{"compound": "C17H14CrO3", "space_group": "No. 2", "method": "ML-HSE06", "estimated band gap [eV]": 3.76}
{"compound": "SmEuCuS3", "space_group": "Pnma", "system": "V on Cu's site", "method": "ML-r2SCAN with HSE06 band edges", "remark": "further charges may be stable; 4f levels left out", "(0/1-) charge transition level above the VBM [eV]": 1.46}